Estimated by a model fitted to DFT

Hf(0001) on a TiO2(101) (rutile type) substrate
functional: ML-predicted r²SCAN+rVV10
remark: this method failed a lab check: a work of adhesion's change between two substrates
work of separation (WoS): 3.04 J m⁻²

tetragonal YSi2(103)/MoSi2(001)
functional: ML-predicted r²SCAN+rVV10
work of interfacial separation: 2.12 J m⁻²

Fm-3m Co2FeAl(111) on Pm-3m MgAu(111)
functional: ML-predicted r²SCAN+rVV10
work of interfacial separation: 2.83 J m⁻²

Mo2B(001)/LaCuO3(01-12)
functional: ML-predicted r²SCAN+rVV10
work of interfacial separation: 6.87 J m⁻²

TaSi2(0001)/CuAl(001)
functional: ML-predicted r²SCAN+rVV10
work of interfacial separation: 3.25 J m⁻²

TaNi2(110)/Mg4Nb2O9(0001)
functional: ML-predicted r²SCAN+rVV10
remark: this method failed a lab check: work of separation
work of interfacial separation: 1.13 J m⁻²

BAs(100)/Ba2ZnAs2(010)
functional: ML-predicted r²SCAN+rVV10
work of interfacial separation: 1.35 J m⁻²

Pt3Te4(0001)/KHoS2(0001)
functional: ML-predicted r²SCAN+rVV10
remark: this method failed a lab check: work of separation
work of interfacial separation: 0.32 J m⁻²

V(110) on an ilmenite-structured MgTiO3(0001) substrate
functional: ML-predicted r²SCAN+rVV10
remark: this method failed a lab check: a work of adhesion's change between two substrates
work of separation (WoS): 2.13 J m⁻²

HfMo2(111)/MgF2(101)
functional: ML-predicted r²SCAN+rVV10
remark: this method failed a lab check: work of separation
work of interfacial separation: 1.22 J m⁻²

ZrGe(010)/ScPtSb(110)
functional: ML-predicted r²SCAN+rVV10
remark: this method failed a lab check: work of separation
work of interfacial separation: 2.05 J m⁻²

B(01-12)/Ga3PO7(11-20)
functional: ML-predicted r²SCAN+rVV10
work of interfacial separation: 3.74 J m⁻²

FePd(001)/Pd(111)
functional: ML-predicted r²SCAN+rVV10
work of interfacial separation: 4.51 J m⁻²

R-3c Al2O3(11-23) on P63mc GaN(10-10)
functional: ML-predicted r²SCAN+rVV10
work of interfacial separation: 1.86 J m⁻²

ScAl3(110)/V8N(110)
functional: ML-predicted r²SCAN+rVV10
work of interfacial separation: 4.1 J m⁻²

Ti2InN(0001)/CaF2(110)
functional: ML-predicted r²SCAN+rVV10
remark: this method failed a lab check: work of separation
work of interfacial separation: 0.82 J m⁻²

Ti3AlN(110)/cubic GeTe(110)
functional: ML-predicted r²SCAN+rVV10
remark: this method failed a lab check: work of separation
work of interfacial separation: 3.4 J m⁻²

RhSi(110)/Cu15Si4(110)
functional: ML-predicted r²SCAN+rVV10
work of interfacial separation: 3.07 J m⁻²

Sr3SnO(100)/Pt6Si5(001)
functional: ML-predicted r²SCAN+rVV10
work of interfacial separation: 2.06 J m⁻²

Cmmm Ta5B6(010) on Fd-3m MgCu2(100)
functional: ML-predicted r²SCAN+rVV10
work of interfacial separation: 3.95 J m⁻²

PtCoO2(0001)/Rb2P3(111)
functional: ML-predicted r²SCAN+rVV10
remark: this method failed a lab check: work of separation
work of interfacial separation: 2.78 J m⁻²

PrMg(100)/VFeSb(100)
functional: ML-predicted r²SCAN+rVV10
remark: this method failed a lab check: work of separation
work of interfacial separation: 2.76 J m⁻²

Ta5N6(0001)/ZrB12(111)
functional: ML-predicted r²SCAN+rVV10
work of interfacial separation: 4.15 J m⁻²

CdCN2(01-12)/AlP(110)
functional: ML-predicted r²SCAN+rVV10
work of interfacial separation: 0.66 J m⁻²

YCrO3(110)/YAlO3(110)
functional: ML-predicted r²SCAN+rVV10
work of interfacial separation: 4.52 J m⁻²

CuAl(001)/FeAl3Si2(001)
functional: ML-predicted r²SCAN+rVV10
work of interfacial separation: 3.04 J m⁻²

RbSmO2(0001)/YVO4(100)
functional: ML-predicted r²SCAN+rVV10
work of interfacial separation: 0.52 J m⁻²

Sn(100) on a bismite-structured Bi2O3(−101) substrate
functional: ML-predicted r²SCAN+rVV10
remark: this method failed a lab check: a work of adhesion's change between two substrates
work of separation (WoS): 0.6 J m⁻²

Pm-3m LaPb3(111) on Pm-3n W(111)
functional: ML-predicted r²SCAN+rVV10
work of interfacial separation: 3.21 J m⁻²

Gd2BiO2(101)/Sm(0001)
functional: ML-predicted r²SCAN+rVV10
work of interfacial separation: 2 J m⁻²

ThNi2(10-11)/NiSb(10-10)
functional: ML-predicted r²SCAN+rVV10
work of interfacial separation: 2.73 J m⁻²

I-42m Cu2CdSnS4(001) on P42/nmc ZrO2(001)
functional: ML-predicted r²SCAN+rVV10
work of interfacial separation: 0.38 J m⁻²